Machine-learning estimates, not calculations

alpha-quartz SiO2, P atom occupying an O site next to a Na atom at an interstitial site by estimated HSE06 -> binding energy (positive if they attract) (P_O(-1) + Na_i(+1) → P_O–Na_i(0)) 1.48 eV
monoclinic HfO2 (space group P21/c), complex of the Sn-on-Hf substitution and P substituting for Hf at nearest-neighbour separation by surrogate HSE06 -> binding energy (attraction positive) for P_Hf(-1) + Sn_Hf(-2) → P_Hf–Sn_Hf(-3) 0.24 eV
θ-Al2O3, nearest-neighbor pair of a vacant Al site and substitutional B on the Al sublattice by ML-HSE06 -> E_B (neutral) 0.45 eV
wurtzite GaN (space group P63mc), substitutional Ge on the Ga sublattice next to P at a Ga site by ML-HSE06 -> binding energy, neutral complex from neutral partners 0.27 eV
4H-SiC (space group P63mc), interstitial Na and a single F atom replacing C side by side by surrogate HSE06 -> binding energy (positive if they attract) (Fermi level at mid-gap) 0.33 eV
zinc-blende GaAs (space group F-43m), Al_Ga-Ta_Ga pair by estimated HSE06 -> pair binding energy (Al_Ga(0) + Ta_Ga(+2) → Al_Ga–Ta_Ga(+2)) -0.05 eV
c-In2O3, interstitial K next to interstitial Na by estimated HSE06 -> neutral-state association energy -0.22 eV
Si, substitutional antimony complexed with substitutional vanadium by ML-HSE -> E_bind (> 0 is attractive) for Sb_Si• + vanadium_Si′ ⇌ (Sb_Si–vanadium_Si)× 0.82 eV
β-Ga2O3, first-neighbour pair formed by Sn substituting for Ga and one Ga atom in an interstitial position by ML-predicted HSE06 -> fixed-charge binding energy (q = +2) -0.23 eV